| Crystal | Space group | Case | Theory | Remark | Result |
|---|---|---|---|---|---|
| Si0.875Sn0.125/AlAs0.5625P0.4375 on Si0.5625Ge0.4375(110) | - | - | ML-HSE06 + SOC | this method failed a lab check | hole barrier from the first layer into the second 0.9 eV |
| rhombohedral SrCrSn(PO₄)₃(145̄0) surface | R3̄, #148 | - | ML-r2SCAN+U | - | surface energy 1.0 J/m² |
| triclinic Ca₂TiSnO₆ | P1̄, #2 | - | ML-r2SCAN+U | - | mean electron mass 1.4 electron masses |
| BaGa2Te4 | Cccm | (010) surface, from the bulk band edges | ML-r2SCAN+rVV10 | - | ionization potential 3.8 eV |
| trigonal Ba₃CaGe₂O₆(0001) surface | P3̄m1, #164 | from the bulk band edges | ML-HSE06 | - | ionization potential 3.3 eV |
| Zr2Cu on InGaP2(110) | - | - | ML-r2SCAN | - | interface energy -1.4 J/m² |
| rhombohedral ZnSiO₃ | R3̄c, #167 | Oᵢ center | ML-r2SCAN with HSE06 band edges | further charges may be stable | transition level above valence band (0/-1) 3.3 eV |
| a-As₃₈Ge₃₁Se₂₄Te₇ | - | - | an ML model of a learned potential | - | density 4.7 g/cm³ |
| YCrO₃(001) (Pnma) with a PdCoO₂(011̄2) (R3̄m) overlayer | - | - | ML-r2SCAN+rVV10 with HSE06 band edges | this method failed a lab check | electron barrier 2.5 eV |
| TiAlN₂(001) (P4/mmm) [rock salt (100)] grown on TaB(010) (Cmcm) | - | - | ML-r2SCAN+rVV10 | this method failed a lab check | work of separation 4.2 J/m² |
| ZnS(001) covered by NbNi₃ | - | - | ML-r2SCAN with HSE06 band edges | this method failed a lab check | electron barrier 1.2 eV |
| cubic IrPd₁₂Cu₇Au₁₂(111) surface | Pm3̄m, #221 | - | ML-r2SCAN | - | work function 5.0 eV |
| Mn3V on amorphous SiO2 | - | - | ML-r2SCAN | a learned potential made the glass; this method failed a lab check | effective work function 4.1 eV |
| Cu₇₂La₂₀Ni₈ metallic glass | - | - | ML-r2SCAN | a learned potential made the glass | formation energy -0.1 eV/atom |
| orthorhombic Na₂GeP₂(130) surface | Ibam, #72 | from the bulk band edges | ML-r2SCAN+rVV10 | - | ionization potential 3.5 eV |
| cubic CsMgPO₄·6H₂O | - | - | ML-r2SCAN+U | - | hole mass 15 m_e |
| hexagonal Co₆MnN₃(101̄0) surface | P6₃, #173 | - | ML-r2SCAN | - | surface energy 1.5 J/m² |
| Sr0.5Ca0.5HfO3/BaZr0.5Ti0.5O3 on SrTiO3(001) | - | - | an ML model of a dielectric-dependent hybrid + SOC | this method failed a lab check | hole barrier from the first layer into the second -0.3 eV |
| Mg4P6N12S | I-43m | Li on Mg's site | ML-r2SCAN with HSE06 band edges | further charges may be stable | transition level above valence band (+1/0) 0.5 eV |
| Fm-3m BaF2(110) on P63/mmc BN(0001) | - | - | ML-r2SCAN+rVV10 with HSE06 band edges | - | valence offset (film less substrate) -1.7 eV |
| 4H-SiC(0001) covered by LaSe | - | - | ML-r2SCAN with HSE06 band edges | this method failed a lab check | electron barrier 0.9 eV |
| amorphous HfO₂–Hf₃Co interface, interfacial oxygen 2 nm⁻² | - | - | ML-r2SCAN | a learned potential made the glass; this method failed a lab check | effective work function 3.5 eV |
| monoclinic Sc₂Nb₄Si₃C₃ | C2/c, #15 | - | ML-r2SCAN | - | resistivity at 300 K 47 μΩ cm |
| monoclinic Cu₂CdSiSeS₃ | Cm, #8 | Pr_{Cd} center, in the growth regime where the defect forms most readily | ML-r2SCAN with HSE06 band edges | further charges may be stable | formation energy with Fermi level in mid gap 1.3 eV |
| tetragonal HfCr₂Ga₄ | I4/mmm, #139 | - | ML-r2SCAN | - | bulk modulus 106 GPa |
| amorphous SiO₂–Hf₃Co interface | - | - | ML-r2SCAN | a learned potential made the glass; this method failed a lab check | effective work function 3.6 eV |
| β-Al0.25Ga1.75O3/β-Al1.25In0.25Ga0.5O3 on β-Al1.25Ga0.75O3(−201) | - | - | an ML model of a dielectric-dependent hybrid + SOC | this method failed a lab check | electron barrier from the first layer into the second 0.6 eV |
| Ba5Gd3Hf2Ga4Ge6Pt10 | P63/mmc | (10-14) surface | ML-r2SCAN | - | work function 3.2 eV |
| PrCo2Ge2 | P1 | (010) surface | ML-RPBE | - | adsorption energy of N by RPBE 0.0 eV |
| monoclinic AgF₃ | C2/c, #15 | - | ML-HSE06 | - | electronic permittivity 4.8 |
| Au3In on BAs(001) | - | - | ML-r2SCAN with HSE06 band edges | this method failed a lab check | electron barrier 1.4 eV |
| orthorhombic SrPdO₃(102) surface | Pnma, #62 | - | ML-RPBE | - | adsorption energy of O by RPBE 2.3 eV |